Task: estimate the ML-r2SCAN result for Co2Ni2Zn (I4/mmm).
Answer: unscreened plasma frequency 6.26 eV

Q: What does ML-r2SCAN with HSE06 band edges give for a Cl substitutional on O (Cl_O) in Mg1 O5 Ti2 (No. 63) (remark: further charges may be stable)?
A: The (+/0) defect level above the top of the valence band is 4.01 eV.

Task: estimate the ML-r2SCAN with HSE06 band edges result for a CaPb3/CdSe(000-1) stack (remark: this method failed a lab check).
Answer: n-type Schottky barrier -0.32 eV

Q: What does ML-r2SCAN+rVV10 give for B-type pentoxide-structured Ta2O5(111) with a CuPd(110) overlayer (remark: this method failed a lab check)?
A: The reversible work per unit area to separate the interface into two free surfaces is 1.06 J m⁻².

Q: What does ML-RPBE give for the (101) face of Al1 Ba2 Cu1 (No. 123)?
A: The DFT (RPBE) adsorption energy for Cl* is -2.54 eV.

Q: What does ML-r2SCAN give for Mn1 Pt3 Rh3 V1 (No. 123)?
A: The formation energy is -0.43 eV atom⁻¹.

Task: estimate the ML-r2SCAN on a learned potential's paths result for O diffusion via vacancies in Cs3 K6 O7 Zr10 (No. 2) (path: the easiest).
Answer: migration barrier Em 1.57 eV

Task: estimate the ML-r2SCAN result for amorphous nickel-cobalt-boron (40 at.% Ni, 19 at.% Co and 41 at.% B) (remark: a learned potential made the glass; the modulus is about 15% above a fully relaxed glass's).
Answer: Young modulus 184 GPa

Q: What does ML-HSE06 give for the (010) face of Gd1 O24 Sc15 (No. 3) (from the bulk band edges)?
A: The ionization potential is 6.49 eV.

Task: estimate the ML-r2SCAN+rVV10, without spin-orbit coupling, over all directions result for Cd4 S5 Zn1 (No. 186).
Answer: electron band mass 0.178 m₀

Q: What does ML-HSE06 give for Ga2SnSe4 (Cccm)?
A: The ion-clamped dielectric constant is 9.1.

Q: What does ML-r2SCAN give for the Ag(Hf) alloy at 500 K?
A: The intergranular segregation free energy is -0.10 eV.